Estimates for ideal, clean interfaces

| Crystal | Functional | Remark | Work per unit area to separate the interface into two free surfaces [J m-2] |
|---|---|---|---|
| CaHCl(001)/IrAs3(100) interface | ML-r2SCAN+rVV10 | - | 0.2 |
| Fm-3m YSe(100) on I-4 Ni3P(110) | ML-r2SCAN+rVV10 | - | 2.1 |
| P4/mmm TiAlN2(110) [rock salt (100)] on F-43m NbFeSb(100) | ML-r2SCAN+rVV10 | this method failed a lab check: work of separation | 2.5 |
| Ta(110)/LaInO3(001) interface | ML-r2SCAN+rVV10 | this method failed a lab check: work of separation | 3.7 |
| Fddd RuAl2(001) on Pnnm InS(100) | ML-r2SCAN+rVV10 | - | 1.1 |
| PdCoO2(0001)/ScAl3(100) interface | ML-r2SCAN+rVV10 | - | 5.5 |
| ZrS3(001)/Li3NbO4(110) interface | ML-r2SCAN+rVV10 | - | 0.2 |
| P4/mbm V3B2(100) on P42/mnm RuO2(101) | ML-r2SCAN+rVV10 | - | 4.7 |
| Co2AlSi2(11-20)/FeRh(100) interface | ML-r2SCAN+rVV10 | - | 3.6 |
| La2Hf2O7(110)/NaMgF3(001) interface | ML-r2SCAN+rVV10 | - | 0.8 |
| SnSe(100) (Pnma)/Ba2PbO4(112) interface | ML-r2SCAN+rVV10 | - | 1 |
| LiC(011)/LiBr(110) interface | ML-r2SCAN+rVV10 | - | 0.4 |
| PtTe(0001)/AuSn4(001) interface | ML-r2SCAN+rVV10 | - | 0.7 |
| Nb3Pt(100)/WTe2(001) interface | ML-r2SCAN+rVV10 | - | 1.6 |
| InSb(100)/Na2PtO2(001) interface | ML-r2SCAN+rVV10 | - | 0.7 |
| PbTe(100)/Ag2SiO3(001) interface | ML-r2SCAN+rVV10 | - | 1.1 |
| IrGe4(0001)/NbB(010) interface | ML-r2SCAN+rVV10 | - | 4.1 |
| V(110)/ZnGa2O4(110) interface | ML-r2SCAN+rVV10 | this method failed a lab check: work of separation | 3.5 |
| Co2Si(101)/BiI3(01-12) interface | ML-r2SCAN+rVV10 | this method failed a lab check: work of separation | 1.6 |
| Pm-3m HoTl(111) on P6/mmm YCu5(11-21) | ML-r2SCAN+rVV10 | - | 2.6 |
| MgCu2(110)/Sr2ZnN2(110) interface | ML-r2SCAN+rVV10 | this method failed a lab check: work of separation | 1.7 |
| Aem2 Ta3S2(010) on Fm-3m Pt(111) | ML-r2SCAN+rVV10 | - | 1.4 |
| Ni2In3(01-11)/YPd3(100) interface | ML-r2SCAN+rVV10 | - | 2.8 |
| TaAs(103)/Mo2N(100) interface | ML-r2SCAN+rVV10 | - | 2.7 |